Machine-learning estimates, not calculations

1. β-Si3N4 (P63/m), Ti on Si's site next to interstitial Mn: ML-hybrid DFT (HSE06) association energy (> 0 is attractive) for E_F at the CBM 0.23 eV
2. wurtzite BeO (P63mc), Ga on Be's site next to Ta on Be's site: ML-estimated hybrid DFT (HSE06) (remark: shallow levels aren't counted) E_CBM - E(2-/3-) 0.42 eV
3. 4H-carborundum, B_C-N_i associate: ML-predicted hybrid DFT (HSE06) association energy (> 0 is attractive) for (B_C–N_i) (q = +1) formed from B_C (q = 0) + N_i (q = +1) 2.57 eV
4. quartz (silicon dioxide) (P3221), P_Si-Cu_i associate: ML-estimated hybrid DFT (HSE06) association energy (> 0 is attractive) for (P_Si–Cu_i) (q = 0) formed from P_Si (q = +1) + Cu_i (q = -1) 2.72 eV
5. wurtzite AlN (P63mc), Mn on Al's site next to a vacancy of N: ML-predicted hybrid DFT (HSE06) (remark: shallow levels aren't counted) E(0/-) - E_VBM 4.34 eV
6. monoclinic zirconium oxide, vacancy-mediated aluminum diffusion on the zirconium sublattice, charge state -5: ML-predicted hybrid DFT (HSE06) migration barrier 2.26 eV
7. 2H-tungsten disulphide (P63/mmc), Nb_W-Se_S associate: estimated hybrid DFT (HSE06) association energy (> 0 is attractive) for neutral defects -0.06 eV
8. m-hafnium dioxide, Se_O-Li_i associate: ML-hybrid DFT (HSE06) association energy (> 0 is attractive) for E_F at the CBM 0.45 eV
9. α-germanium, C_i-F_i associate: ML-hybrid DFT (HSE06) association energy (> 0 is attractive) for (C_i–F_i) (q = 0) formed from C_i (q = +1) + F_i (q = -1) 1.26 eV
10. rutile stannic oxide, vacancy-mediated carbon diffusion on the oxygen sublattice, charge state -2: ML-estimated DFT (r2SCAN) migration barrier 3.05 eV
11. diamond-cubic elemental silicon, interstitial vanadium diffusion, charge state +3: surrogate DFT (r2SCAN) migration barrier 1.35 eV
12. zinc-blende CdTe (F-43m), S on Te's site next to a vacancy of Te: ML-predicted hybrid DFT (HSE06) association energy (> 0 is attractive) for neutral defects 0.18 eV
13. h-boron nitride (P63/mmc), N_B-S_N associate: ML-hybrid DFT (HSE06) association energy (> 0 is attractive) for (N_B–S_N) (q = +1) formed from N_B (q = 0) + S_N (q = +1) 1.46 eV
14. wurtzite ZnO (P63mc), Cu on Zn's site next to interstitial Mn: surrogate hybrid DFT (HSE06) association energy (> 0 is attractive) for (Cu_Zn–Mn_i) (q = +2) formed from Cu_Zn (q = 0) + Mn_i (q = +2) 0.76 eV
15. cubic boron monoarsenide, As_B-K_i associate: surrogate hybrid DFT (HSE06) (remark: shallow levels aren't counted) E_CBM - E(2+/+) 1.26 eV
16. rhombohedral yttrium oxide fluoride, Sn_i migration, charge state +4: surrogate DFT (r2SCAN) migration barrier 2.28 eV